# Approximate values from a learned model for possibly hypothetical materials

Q: What does ML-r2SCAN+rVV10 give for RbCu5S4 (space group P-1)?
A: The volume magnetization μ0M is 0.015 T.

Task: estimate the ML-r2SCAN result for Sm2InSi2 (space group P4/mbm, no. 127).
Answer: interband contribution to ε2 at 0.75 eV 24.3

Q: What does ML-r2SCAN+rVV10 shifted to the HSE06 gap give for KRbBeSe2 (space group I-42m, no. 121)?
A: The real part of the refractive index for E ∥ c at 589 nm is 2.03.

Task: estimate the ML-r2SCAN result for Al4TiN5 (space group I4/mmm).
Answer: lattice vibrational free energy at 50 K 86.9 meV/atom